# Properties predicted by machine learning for known or invented materials (not first-principles results)

At the ML-r2SCAN meta-GGA level, the (11-23) surface of Cd4ZnTe5 (R3m) (from the bulk band edges) shows an ionisation energy of 5.52 eV.

According to ML-HSE06 hybrid DFT, a (100)-oriented monoclinic Ga$_4$CoB$_2$O$_{10}$ surface (P2$_1$/c) (from the bulk band edges) has an ionisation energy of 7.06 eV.

At the ML-r2SCAN+U level, a (112)-oriented tetragonal MnFr$_2$F$_5$ surface (P4/mmm) (from the bulk band edges) shows an ionisation energy of 5.44 eV.

At the ML-r2SCAN meta-GGA level, a (101)-oriented tetragonal MoSc$_2$O$_6$ surface (I4$_1$/acd) (from the bulk band edges) shows an ionisation energy of 7.22 eV.

At the ML-HSE06 hybrid DFT level, a (001)-oriented orthorhombic Sr$_2$SiO$_4$ surface (Fddd) (from the bulk band edges) shows an ionisation energy of 7.03 eV.

At the ML-r2SCAN+rVV10 level, a (11-20)-oriented trigonal GaGeAs surface (P3m1) (from the bulk band edges) shows an ionisation energy of 4.76 eV.

According to ML-HSE06 hybrid DFT, the (110) surface of PtGe2Te2Al2 (P1) (from the bulk band edges) has an ionisation energy of 4.99 eV.

According to ML-HSE06 hybrid DFT, a (110)-oriented tetragonal In$_4$Se$_3$S$_3$ surface (I-4m2) (from the bulk band edges) has an ionisation energy of 6.50 eV.

At the ML-HSE06 hybrid DFT level, a (111)-oriented monoclinic K$_2$MnS$_2$O$_8$ surface (C2/c) (from the bulk band edges) shows an ionisation energy of 5.76 eV.

According to ML-HSE06 hybrid DFT, a BaCe2MnS5(101) slab (No. 140) (from the bulk band edges) has an ionisation energy of 5.28 eV.

According to ML-r2SCAN+U, a (10-1)-oriented triclinic TaCu$_3$O$_4$ surface (P-1) (from the bulk band edges) has an ionisation energy of 5.09 eV.

According to ML-HSE06 hybrid DFT, a (10-11)-oriented rhombohedral ZrNiLa$_2$O$_6$ surface (R-3) (from the bulk band edges) has an ionisation energy of 5.38 eV.

According to ML-r2SCAN meta-GGA, a (112)-oriented tetragonal LuSbO$_4$ surface (I4$_1$/a) (from the bulk band edges) has an ionisation energy of 7.76 eV.

According to ML-r2SCAN+rVV10, a (101)-oriented tetragonal InHg$_2$LiS$_4$ surface (I-42m) (from the bulk band edges) has an ionisation energy of 6.27 eV.

At the ML-HSE06 hybrid DFT level, a (01-18)-oriented rhombohedral Rb$_2$SrSe$_2$O$_6$ surface (R-3m) (from the bulk band edges) shows an ionisation energy of 6.32 eV.

According to ML-HSE06 hybrid DFT, a (100)-oriented monoclinic Ta$_2$Ca$_2$O$_7$ surface (C2/m) (from the bulk band edges) has an ionisation energy of 7.16 eV.

According to ML-r2SCAN meta-GGA, a (1-11)-oriented triclinic BiIn$_3$O$_7$ surface (P-1) (from the bulk band edges) has an ionisation energy of 7.10 eV.

At the ML-HSE06 hybrid DFT level, a (11-1)-oriented monoclinic WCaSr$_2$O$_6$ surface (from the bulk band edges) shows an ionisation energy of 6.54 eV.

At the ML-HSE06 hybrid DFT level, a (01-11)-oriented trigonal GdLi$_3$As$_2$ surface (P-3m1) (from the bulk band edges) shows an ionisation energy of 3.46 eV.

At the ML-HSE06 hybrid DFT level, a (110)-oriented tetragonal AlAgS$_2$ surface (I-42d) (from the bulk band edges) shows an ionisation energy of 6.86 eV.

At the ML-r2SCAN+rVV10 level, a (20-1)-oriented monoclinic SnAs surface (C2/m) (from the bulk band edges) shows an ionisation energy of 4.69 eV.

At the ML-HSE06 hybrid DFT level, a (11-20)-oriented rhombohedral SnCa$_2$PF$_3$ surface (R-3m) (from the bulk band edges) shows an ionisation energy of 3.72 eV.

According to ML-r2SCAN+rVV10, a (111)-oriented monoclinic PtSn$_2$O$_5$ surface (P2$_1$/c) (from the bulk band edges) has an ionisation energy of 5.64 eV.

According to ML-r2SCAN meta-GGA, the (201) surface of BaAg2MgF6 (P21/c) (from the bulk band edges) has an ionisation energy of 5.95 eV.

According to ML-r2SCAN meta-GGA, the (001) surface of Ba3Sn2O7 (I4/mmm) (from the bulk band edges) has an ionisation energy of 4.07 eV.

According to ML-HSE06 hybrid DFT, a (121)-oriented orthorhombic Pt$_2$Cd$_2$BeMgO$_8$ surface (Imma) (from the bulk band edges) has an ionisation energy of 6.43 eV.

At the ML-HSE06 hybrid DFT level, the (101) surface of TiO(SeO4) (Pnma) (from the bulk band edges) shows an ionisation energy of 9.84 eV.

According to ML-r2SCAN meta-GGA, a (01-2)-oriented triclinic C$_{26}$H$_{16}$N$_6$ surface (P-1) (from the bulk band edges) has an ionisation energy of 5.61 eV.

At the ML-r2SCAN meta-GGA level, a (11-20)-oriented hexagonal Sr$_3$SiO$_5$ surface (P6$_3$mc) (from the bulk band edges) shows an ionisation energy of 3.06 eV.

At the ML-HSE06 hybrid DFT level, the (2-21) surface of Sr4ZrN4 (P-1) (from the bulk band edges) shows an ionisation energy of 2.38 eV.

At the ML-r2SCAN meta-GGA level, a (102)-oriented orthorhombic Zn$_{15}$Sc$_2$La$_3$As$_6$P$_9$ surface (Pnma) (from the bulk band edges) shows an ionisation energy of 4.22 eV.

According to ML-HSE06 hybrid DFT, the (01-11) surface of Ge2Si5As (P-3m1) (from the bulk band edges) has an ionisation energy of 4.92 eV.